Surrogate-model predictions

| Formula | Method | Remark | Work of separation [J/m²] |
|---|---|---|---|
| Ag(111)–Al2SiO5(101) (andalusite structure) interface | ML-predicted r2SCAN+rVV10 | this method failed a lab check: a work of adhesion's change between two substrates | 0.55 |
| rhombohedral AgScO2(0001) with a monoclinic Pd5B2(100) overlayer | ML-predicted r2SCAN+rVV10 | this method failed a lab check: work of separation | 2.43 |
| P6/mmm ThNi2(10-10) on P63/mcm Zr5Si3(10-10) | ML-predicted r2SCAN+rVV10 | - | 4.37 |
| La(001)–MgSiN2(100) (β-NaFeO2 structure) interface | ML-predicted r2SCAN+rVV10 | this method failed its lab check | 2.04 |
| tetragonal YSi2(001) with a TiSi2(111) [Fddd] overlayer | ML-predicted r2SCAN+rVV10 | - | 2.01 |
| hexagonal MoS2(0001) with an orthorhombic TaB(010) overlayer | ML-predicted r2SCAN+rVV10 | this method failed a lab check: work of separation | 1.92 |
| hexagonal AuSn(0001) with an orthorhombic TiSi(001) overlayer | ML-predicted r2SCAN+rVV10 | - | 2.55 |
| Pm-3n Mo3Ga(110) on Fm-3m Ca(110) | ML-predicted r2SCAN+rVV10 | - | 2.43 |
| rhombohedral MgAl2Se4(0001) with an orthorhombic AuSn4(001) overlayer | ML-predicted r2SCAN+rVV10 | this method failed a lab check: work of separation | 0.26 |
| Fm-3m LaP(100) on P-3m1 Hf2N2S(0001) | ML-predicted r2SCAN+rVV10 | - | 1.04 |
| tetragonal Sn(101) with a cubic TiIr3(100) overlayer | ML-predicted r2SCAN+rVV10 | - | 3.55 |
| Al(001)–IrO2(110) (rutile structure) interface | ML-predicted r2SCAN+rVV10 | this method has passed no lab check, and failed one on pairs that react | 3.86 |
| tetragonal SeO2(100) with a cubic LaN(100) overlayer | ML-predicted r2SCAN+rVV10 | - | 0.96 |
| F-43m ScNiBi(110) on I4/mmm Ba2PbO4(001) | ML-predicted r2SCAN+rVV10 | - | 1.96 |
| monoclinic CuAl(11-2) with a cubic YbHg(110) overlayer | ML-predicted r2SCAN+rVV10 | - | 2.48 |
| cubic BeTe(100) with a hexagonal ZrB2(11-20) overlayer | ML-predicted r2SCAN+rVV10 | this method failed a lab check: work of separation | 2.3 |
| tetragonal Ti4O5(100) with an orthorhombic ScGe(111) overlayer | ML-predicted r2SCAN+rVV10 | - | 2.06 |
| Co(0001)–ZnWO4(010) (wolframite structure) interface | ML-predicted r2SCAN+rVV10 | this method failed a lab check: a work of adhesion's change between two substrates | 1.04 |
| orthorhombic In4Te3(010) with a cubic ZrB12(110) overlayer | ML-predicted r2SCAN+rVV10 | this method failed a lab check: work of separation | 0.93 |
| cubic GaSb(100) with a rhombohedral Ni3S2(10-11) overlayer | ML-predicted r2SCAN+rVV10 | this method failed a lab check: work of separation | 0.98 |
| orthorhombic LaGaO3(110) with a cubic LaZn(111) overlayer | ML-predicted r2SCAN+rVV10 | this method failed a lab check: work of separation | 2.22 |
| tetragonal BAsO4(100) with a cubic PbS(110) overlayer | ML-predicted r2SCAN+rVV10 | - | 0.34 |
| monoclinic BiVO4(010) with a cubic Ta(100) overlayer | ML-predicted r2SCAN+rVV10 | this method failed a lab check: work of separation | 2.79 |
| tetragonal BaMoO4(001) with a tetragonal Sr3Ti2O7(001) overlayer | ML-predicted r2SCAN+rVV10 | - | 0.86 |